A fitted model's guesses for real and hypothetical materials

crystal	symmetry	method	plasma energy [eV]
In4Mg15Ca	P-4m2	ML-DFT-r2SCAN	5.05
Ga4Ni5La2	Fmmm	ML-DFT-r2SCAN	3.21
Zn3InBi2B4Sb3	P-1	ML-r2SCAN+rVV10	2.78
Ca5Sr4	I4/mmm	ML-DFT-r2SCAN	2.89
Zn3Sr2Si	Pmm2	ML-DFT-r2SCAN	3.88
SnCoRuMn	F-43m	ML-DFT-r2SCAN	3.62
La2MgPd4Al3	P-4m2	ML-DFT-r2SCAN	4.13
Co5ZrP	P4/mmm	ML-DFT-r2SCAN	2.95
Au2Pt6BiCa2Ba4	P3m1	ML-DFT-r2SCAN	2.62
ZnBe2Rh2	P4/mbm	ML-DFT-r2SCAN	4.55
Tl3AlIn4Sr2	P-4m2	ML-DFT-r2SCAN	3.95
ZnAu6Cu5	Immm	ML-DFT-r2SCAN	8.10
Ga4Au4Zr3	Pm	ML-DFT-r2SCAN	2.27
AlZnMg	Pnma	ML-DFT-r2SCAN	6.26
Ga6CoCa	P4/mmm	ML-DFT-r2SCAN	5.17
NbPdAuZn	P4mm	ML-DFT-r2SCAN	5.71
Ir9Ta2Ti	Cm	ML-DFT-r2SCAN	4.47
CuCo2Ti3	P4/mmm	ML-DFT-r2SCAN	3.61
Cu8Ga3Zn9Ca2	P21	ML-DFT-r2SCAN	4.52
PdSrSi	P213	ML-DFT-r2SCAN	2.61
Ga4Zn6Ba	P-6m2	ML-DFT-r2SCAN	4.96
Lu5Be9GePb3Au6	Cmcm	ML-DFT-r2SCAN	3.22
LaRhPtGe	F-43m	ML-DFT-r2SCAN	4.37
Rh3TaGe3	Ia-3d	ML-DFT-r2SCAN	2.82